Neural-network predictions for materials that may not exist.

Within ML-r²SCAN and r²SCAN+rVV10, triclinic In3TcTeBr2Cl3 (space group P1) is found to have a static dielectric constant of 19.5. orthorhombic K3Bi2Cl9 (space group Pnma) was studied in ML-r²SCAN+rVV10, where its static dielectric constant equals 10.0. Within ML-r²SCANh, triclinic BaCaThSiN4 (space group P1) is found to have a static dielectric constant of 23.0. rhombohedral CdGa12P12S (space group R3) was studied in ML-r²SCANh, where its static dielectric constant equals 10.9. Within ML-r²SCAN+U, with HSE06's ε∞, tetragonal Sr2FeSi2O7 (space group I-42m) is found to have a static dielectric constant of 8.9. Within ML-DFT-r2SCAN, cubic MnSb2Te4 (space group F-43m) is found to have a static dielectric constant of 51.2. Sr7NiB4W14O49 (space group Pmn21) was studied in ML-r²SCAN+U and HSE06, where its static dielectric constant equals 14.1. rhombohedral Sr3Ti8O19 (space group R-3) was studied in ML-DFT-r2SCAN, where its static dielectric constant equals 83. trigonal CeMo2O8 (space group P-3m1) was studied in ML-r²SCAN and HSE06, where its static dielectric constant equals 11.9. Within ML-r²SCAN+U and HSE06, trigonal Sr3Fe3TaGe2O14 (space group P321) is found to have a static dielectric constant of 18.3. Within ML-r²SCAN and r²SCAN+rVV10, monoclinic Sm4N2Te2S (space group C2/m) is found to have a static dielectric constant of 18.2. monoclinic ordered Na1.5Li0.5MoBr6 (space group C2/c) was studied in ML-r²SCAN+U, with HSE06's ε∞, where its static dielectric constant equals 8.0. Within ML-r²SCAN+U+rVV10 and HSE06, monoclinic TlMnCl3 (space group C2/c) is found to have a static dielectric constant of 12.5. tetragonal MgIn6GaNO11 (space group I41/amd) was studied in ML-DFT-r2SCAN, where its static dielectric constant equals 12.4. triclinic Ag3Ti2Br14 (space group P-1) was studied in ML-r²SCAN and HSE06, where its static dielectric constant equals 10.1. monoclinic C6H22B10Ge2 (space group P2/c) was studied in ML-DFT-r2SCAN, where its static dielectric constant equals 3.87.